Machine-learning estimates, not calculations

Compound & Symmetry & System & Functional & Remark & Result \\
\hline
monoclinic ZrO2 & P21/c & N on O's site next to Zr on O's site & ML-predicted HSE06 & shallow levels aren't counted & (1-/0) thermodynamic transition level above the valence band edge 4.16 eV \\
alpha-aluminum oxide & - & Zn$_\text{Al}$-Te$_\text{O}$ pair & ML-predicted HSE06 & - & binding energy of the complex for (Te$_\text{O}$–Zn$_\text{Al}$) (q = +2) formed from Te$_\text{O}$ (q = +2) + Zn$_\text{Al}$ (q = 0) (> 0 is attractive) 2.11 eV \\
α-quartz silica & P3$_2$21 & Na$_\text{i}$-Be$_\text{i}$ pair & surrogate HSE06 & shallow levels aren't counted & (1+/3+) thermodynamic transition level below the conduction band edge 4.03 eV \\
diamond cubic Si & Fd-3m & vacancy of Si next to interstitial Cu & ML-HSE06 & - & binding energy of the complex for neutral pair from neutral constituents (> 0 is attractive) 2.01 eV \\
monoclinic HZO & Pc & P$_\text{Hf}$-C$_\text{Hf}$ pair, atomically ordered alloy & ML-HSE06 & - & binding energy of the complex for E$_F$ = E$_v$ + E$_g$/2 (> 0 is attractive) 1.19 eV \\
zinc-blende InP & F-43m & O on P's site next to interstitial Cr & ML-estimated HSE06 & - & binding energy of the complex for (O$_\text{P}$–Cr$_\text{i}$) (q = +1) formed from O$_\text{P}$ (q = +1) + Cr$_\text{i}$ (q = 0) (> 0 is attractive) 0.6 eV \\
beta-Ga2O3 & C2/m & As on O's site next to F on O's site & ML-estimated HSE06 & shallow levels aren't counted & (2+/4+) thermodynamic transition level above the valence band edge 1.37 eV \\
diamond-cubic germanium & - & H$_\text{Ge}$-B$_\text{Ge}$ pair & ML-predicted HSE06 & shallow levels aren't counted & (4-/2-) thermodynamic transition level below the conduction band edge 0.61 eV \\
monoclinic hafnia & - & Ni$_\text{i}$-Y$_\text{Hf}$ pair & estimated HSE06 & - & binding energy of the complex for (Y$_\text{Hf}$–Ni$_\text{i}$) (q = -2) formed from Y$_\text{Hf}$ (q = -1) + Ni$_\text{i}$ (q = -1) (> 0 is attractive) 0.06 eV \\
bulk 2H-molybdenum disulphide & P6$_3$/mmc & W interstitial migration, q=+2 & ML-predicted HSE06 & - & migration barrier 1.3 eV \\
BN & F-43m & Be on B's site next to interstitial Cr & ML-predicted HSE06 & - & binding energy of the complex for (Be$_\text{B}$–Cr$_\text{i}$) (q = -1) formed from Be$_\text{B}$ (q = -1) + Cr$_\text{i}$ (q = 0) (> 0 is attractive) 0.62 eV \\
beta-Si3N4 & P63/m & As on Si's site next to O on N's site & ML-HSE06 & - & binding energy of the complex for (As$_\text{Si}$–O$_\text{N}$) (q = -2) formed from As$_\text{Si}$ (q = -1) + O$_\text{N}$ (q = -1) (> 0 is attractive) 1.67 eV \\
hafnon (hafnium silicate) & - & P$_\text{Si}$-Mo$_\text{Si}$ pair & ML-predicted HSE06 & shallow levels aren't counted & (2-/1-) thermodynamic transition level above the valence band edge 5.94 eV \\
wurtzite aluminum nitride & P6$_3$mc & N$_\text{i}$-Be$_\text{Al}$ pair & ML-predicted HSE06 & - & binding energy of the complex for p-type limit, E$_F$ = E$_v$ (> 0 is attractive) 2.41 eV \\
3C-silicon carbide & - & H$_\text{i}$-Te$_\text{Si}$ pair & ML-HSE06 & shallow levels aren't counted & (1+/3+) thermodynamic transition level above the valence band edge 0.67 eV \\
wurtzite gallium nitride & - & Vac$_\text{N}$-S$_\text{N}$ pair & estimated HSE06 & shallow levels aren't counted & (1+/2+) thermodynamic transition level above the valence band edge 2.43 eV \\
sphalerite (zinc sulphide) & - & Mn$_\text{i}$-Mo$_\text{Zn}$ pair & ML-HSE06 & shallow levels aren't counted & (2+/3+) thermodynamic transition level above the valence band edge 0.4 eV \\
C & Fd-3m & O migration by the interstitial mechanism, diamond-cubic, charge 0 & ML-predicted r²SCAN & - & migration barrier 3.6 eV \\
bixbyite indium(III) oxide & Ia$\bar{3}$ & Sn$_\text{In}$-B$_\text{In}$ pair & surrogate HSE06 & - & binding energy of the complex for neutral pair from neutral constituents (> 0 is attractive) 0.07 eV \\
monoclinic IGZO & P2/m & Sn$_\text{Ga}$-Re$_\text{In}$ pair, atomically ordered alloy & ML-estimated HSE06 & - & binding energy of the complex for E$_F$ = E$_v$ + E$_g$/2 (> 0 is attractive) -0.8 eV \\
anatase titanium dioxide & I4$_1$/amd & F$_\text{i}$-Mo$_\text{Ti}$ pair & estimated HSE06 & shallow levels aren't counted & (0/1+) thermodynamic transition level above the valence band edge 2.98 eV \\
bcc tantalum & Im$\bar{3}$m & vacancy-mediated Ba diffusion on the Ta sublattice & ML-estimated r²SCAN & - & migration barrier 1.44 eV \\
tetragonal STO & - & Mg$_\text{Ti}$-Al$_\text{Ti}$ pair & ML-HSE06 & shallow levels aren't counted & (1-/0) thermodynamic transition level above the valence band edge 0.6 eV \\
rutile GeO2 & P42/mnm & Cu on Ge's site next to Li on Ge's site & estimated HSE06 & - & binding energy of the complex for (Cu$_\text{Ge}$–Li$_\text{Ge}$) (q = -3) formed from Cu$_\text{Ge}$ (q = -1) + Li$_\text{Ge}$ (q = -2) (> 0 is attractive) 0.36 eV \\
periclase (magnesium oxide) & - & defect pair of an interstitial vanadium atom and an Al-for-Mg substitution & surrogate HSE06 & shallow levels aren't counted & (0/1+) thermodynamic transition level above the valence band edge 6.17 eV \\
ZB gallium arsenide & - & Y$_\text{Ga}$-Li$_\text{Ga}$ pair & ML-HSE06 & - & binding energy of the complex for (Li$_\text{Ga}$–Y$_\text{Ga}$) (q = 0) formed from Li$_\text{Ga}$ (q = 0) + Y$_\text{Ga}$ (q = 0) (> 0 is attractive) 0.23 eV \\
zinc-blende GaP & F-43m & La on Ga's site next to a vacancy of P & estimated HSE06 & - & binding energy of the complex for (La$_\text{Ga}$–Vac$_\text{P}$) (q = +1) formed from La$_\text{Ga}$ (q = 0) + Vac$_\text{P}$ (q = +1) (> 0 is attractive) 1.19 eV \\
rhombohedral yttrium oxyfluoride & R$\bar{3}$m & Si interstitial migration, q=0 & ML-r²SCAN & - & migration barrier 1.42 eV \\
sinoite (disilicon dinitride oxide) & - & Fe$_\text{Si}$-Al$_\text{Si}$ pair & ML-HSE06 & shallow levels aren't counted & (0/1+) thermodynamic transition level above the valence band edge 0.07 eV \\